Compound  Space group  System  Functional  Remark  Result
Bi2O6S  C2/c  -  ML-DFT-HSE06  -  electronic permittivity 4.61
Ca2O6PoSr  C2/c  -  ML-DFT-r2SCAN  -  mean electron effective mass 0.74 m_e
La2Sc4TaAsOs  Pmmm  -  ML-DFT-r2SCAN  -  bulk modulus 73 GPa
AcO19Ta7  P-6c2  neutral Ac-site vacancy (V_Ac), Ac-rich limit  ML-DFT-r2SCAN  -  formation energy 13.97 eV
amorphous Si65Sc20Al15 oxynitride with 17% N  -  -  an ML model of a learned potential  -  density 2.72 g/cm³
a-(Ta2O5)0.417(WO3)0.425(Al2O3)0.157  -  -  ML-r²SCAN with HSE06's shift  a learned potential made the glass; this method failed a lab check  predicted Tauc gap 4.29 eV
NaSiSr4Te4  I-4  -  ML-DFT-r2SCAN  -  predicted band gap 1.79 eV
YMn4Zn8  R-3m  -  ML-DFT-r2SCAN  -  formation energy -0.16 eV/atom